Estimates, from a fitted model

# ML-estimated E_g [electron-volts]; ML-estimated formation enthalpy [eV/atom]; ML-estimated bulk modulus B [GPa]; ML-estimated atomic volume Ω [Å³]
Be3Fe2Ti6O18 = 2.26 -3.0 196 9.96
K0.8Cs0.2SrCO3F = 6.37 -2.6 48.8 16.31
KInSiS4 = 3.39 -1.1 22.3 25.9
O0.2B0.8 = 3.26 -0.9 203 7.54
SrCo3O4 = 1.82 -1.7 95 12.67
Ge0.97Si0.03O2 = 4.91 -2.0 73 12.41
EuLiSb0.6As0.4 = 0.83 -1.1 36.8 25.3
KPb2Br5 = 3.47 -1.2 15.8 31.4
BaBi0.9Y0.1ClO2 = 3.58 -2.3 40.2 21.6
Mg2AgGaSe4 (I-42m, tetragonal) = 2.40 -1.0 53 25.1
C10H4N4Se4 = 2.37 0.29 11.6 14.02
Zr0.93Ta1.07N3.03O0.12 = 1.71 -1.5 259 11.23
Ge0.05Si0.95O2 = 8.18 -3.1 43.5 12.86
Cs2NaAuCl6 = 1.98 -1.5 16.6 29.5
LuSe3Fe = 0.60 -1.2 50.0 22.5
CdIn29.3Ga0.7Te46 = 1.04 -0.43 26.1 35.1
Li1.1Cu0.9ZnSnS4 = 1.90 -0.8 56 20.5
HfSe1.99S0.01 = 1.23 -1.5 35.9 24.9
ordered K2Hg0.5Cd0.5SnS4 = 2.70 -0.9 23.5 26.3
Be3P2 = 1.56 -0.49 98 12.79
LaZnSO = 3.08 -2.4 78 18.30
Na2MgSnSe4 = 2.30 -1.0 27.2 25.1
Cs0.95Rb0.05Li2Cl3 = 8.30 -2.2 20.9 25.2
PbSe1.2S0.8 = 0.73 -0.37 52 25.5